Machine-learning estimates:

[ML-r²SCAN+rVV10] CoSi2(110) with a Re(0001) overlayer (remark: this method failed a lab check): work of separation = 4.66 J/m2
[ML-r²SCAN+rVV10] AlF3(10−10) with a Ca(001) overlayer (remark: this method failed a lab check): work of separation = 1.20 J/m2
[ML-r²SCAN+rVV10] NiSi2(111) with a Pt(001) overlayer (remark: this method failed a lab check): work of separation = 4.41 J/m2
[ML-r²SCAN+rVV10] LaAlO3(11−20) with a Pb(001) overlayer (remark: this method failed a lab check): work of separation = 0.50 J/m2
[ML-r²SCAN+rVV10] NiSi2(111) with a Pd(111) overlayer (remark: this method failed a lab check): work of separation = 3.97 J/m2
[ML-r²SCAN+rVV10] Ce(001) on Ti2N(110) (anti-rutile structure) (remark: this method failed a lab check): work of separation = 2.91 J/m2
[ML-r²SCAN+rVV10] LiGaO2(010) with an In(101) overlayer (remark: this method failed a lab check): work of separation = 0.90 J/m2
[ML-r²SCAN+rVV10] C-terminated MoC(0001) with a Nb(110) overlayer (remark: this method failed a lab check): work of separation = 6.59 J/m2
[ML-r²SCAN+rVV10] graphite-type C(0001) with a Pt(001) overlayer (remark: this method failed a lab check): work of separation = 0.61 J/m2
[ML-r²SCAN+rVV10] PdCoO2(01−12) with a Hf(0001) overlayer (remark: this method failed a lab check): work of separation = 4.83 J/m2
[ML-r²SCAN+rVV10] VN(110) with a Fe(110) overlayer (remark: this method failed a lab check): work of separation = 4.06 J/m2
[ML-r²SCAN+rVV10] Pd(001) on N-ended Ta2N(−12−11) (ε-Fe2N structure) (remark: this method failed a lab check): work of separation = 4.04 J/m2
[ML-r²SCAN+rVV10] Ti2N(111) with a Sc(0001) overlayer (remark: this method failed a lab check): work of separation = 2.98 J/m2
[ML-r²SCAN+rVV10] CeO2(111) with a Fe(110) overlayer (remark: this method failed a lab check): work of separation = 2.23 J/m2
[ML-r²SCAN+rVV10] Nb2C(01−11) with a Ni(001) overlayer (remark: this method failed a lab check): work of separation = 4.36 J/m2
[ML-r²SCAN+rVV10] Si-terminated Mo3Si(110) with a Pd(001) overlayer (remark: this method failed a lab check): work of separation = 4.29 J/m2
[ML-r²SCAN+rVV10] Ag(111) on TeO2(100) (paratellurite structure) (remark: this method failed a lab check): work of separation = 0.41 J/m2
[ML-r²SCAN+rVV10] Ir(111) on Ga2O3(11−20) (corundum structure) (remark: this method failed a lab check): work of separation = 1.67 J/m2
[ML-r²SCAN+rVV10] Fe(110) on In2O3(110) (bixbyite structure) (remark: this method failed a lab check): work of separation = 2.32 J/m2
[ML-r²SCAN+rVV10] ReB2(10−10) with an Ir(001) overlayer (remark: this method failed a lab check): work of separation = 5.77 J/m2
[ML-r²SCAN+rVV10] Au(001) on ScPO4(100) (zircon structure) (remark: this method failed a lab check): work of separation = 0.55 J/m2
[ML-r²SCAN+rVV10] Hf-terminated HfB2(0001) with a Cu(001) overlayer (remark: this method failed a lab check): work of separation = 4.31 J/m2
[ML-r²SCAN+rVV10] LiGaO2(100) with an Al(111) overlayer (remark: this method failed a lab check): work of separation = 1.88 J/m2
[ML-r²SCAN+rVV10] BaWO4(101) with a Zn(0001) overlayer (remark: this method failed a lab check): work of separation = 0.46 J/m2